Surrogate-model predictions

trigonal TiSe2(0001)/trigonal Li2CeP2(0001) junction by ML-estimated r2SCAN+rVV10 (remark: this method failed a lab check: work of separation) => W_sep 0.54 J/m^2
α-W(100)/β-Ta2N(10-10) junction by ML-estimated r2SCAN+rVV10 => W_sep 4.78 J/m^2
tetragonal SrNb4O6(001)/orthorhombic AuSn4(010) junction by ML-estimated r2SCAN+rVV10 => W_sep 0.97 J/m^2
cubic SrO(100)/skutterudite IrAs3(100) junction by ML-estimated r2SCAN+rVV10 => W_sep 0.73 J/m^2
cubic Laves phase NdPt2(100)/orthorhombic Sr3As4(010) junction by ML-estimated r2SCAN+rVV10 (remark: this method failed a lab check: work of separation) => W_sep 1.89 J/m^2
orthorhombic YSi(010)/bcc Nb(110) junction by ML-estimated r2SCAN+rVV10 => W_sep 2.28 J/m^2
tetragonal CoSn2(101)/rhombohedral MoS2(0001) junction by ML-estimated r2SCAN+rVV10 (remark: this method failed a lab check: work of separation) => W_sep 0.34 J/m^2
hexagonal WSe2(0001)/trigonal CaIr2P2(0001) junction by ML-estimated r2SCAN+rVV10 => W_sep 0.58 J/m^2
hcp Lu(0001)/hexagonal Tc(10-10) junction by ML-estimated r2SCAN+rVV10 => W_sep 4.12 J/m^2
MAX-phase Zr2InN(0001)/fcc Pt(111) junction by ML-estimated r2SCAN+rVV10 => W_sep 5.94 J/m^2
I4/mmm TiAl3(101) on Fm-3m HfO2(110) by ML-estimated r2SCAN+rVV10 (remark: this method failed a lab check: work of separation) => W_sep 2.12 J/m^2
hexagonal CdSe(0001)A/hexagonal CaAgAs(10-10) junction by ML-estimated r2SCAN+rVV10 => W_sep 1.05 J/m^2
P2/c InNbO4(110) on Fm-3m PbSe(110) by ML-estimated r2SCAN+rVV10 => W_sep 0.71 J/m^2
R-3m RbLaSe2(10-14) on I-42d AgGaS2(110) by ML-estimated r2SCAN+rVV10 => W_sep 0.55 J/m^2
fcc Pd(110)/NaCl-type LiH(100) junction by ML-estimated r2SCAN+rVV10 (remark: this method failed a lab check: work of separation) => W_sep 1.96 J/m^2
fcc Pt(100)/cubic Rb2Se(110) junction by ML-estimated r2SCAN+rVV10 (remark: this method failed a lab check: work of separation) => W_sep 1.39 J/m^2
orthorhombic Cu3Ge(100)/monoclinic NbSb2(10-1) junction by ML-estimated r2SCAN+rVV10 => W_sep 1.29 J/m^2
tetragonal FePt(001)/TiO2(110) [P4_2/mnm] junction by ML-estimated r2SCAN+rVV10 (remark: this method failed a lab check: work of separation) => W_sep 1.91 J/m^2
P-43m Cu3NbSe4(110) on Fm-3m BaSe(100) by ML-estimated r2SCAN+rVV10 => W_sep 0.65 J/m^2
monoclinic Sr2B2O5(001)/cubic ScNiBi(110) junction by ML-estimated r2SCAN+rVV10 => W_sep 0.97 J/m^2
I4/mmm VNi3(001) on I-42d CdSiAs2(110) by ML-estimated r2SCAN+rVV10 (remark: this method failed a lab check: work of separation) => W_sep 2.88 J/m^2
cubic LiBr(110)/thortveitite-type Lu2Si2O7(110) junction by ML-estimated r2SCAN+rVV10 => W_sep 0.59 J/m^2
Pm-3m ZrIr3(111) on P6/mmm YCu5(10-10) by ML-estimated r2SCAN+rVV10 => W_sep 3.82 J/m^2
rhombohedral GeSb2Te4(0001)/orthorhombic BaZnF4(110) junction by ML-estimated r2SCAN+rVV10 => W_sep 0.25 J/m^2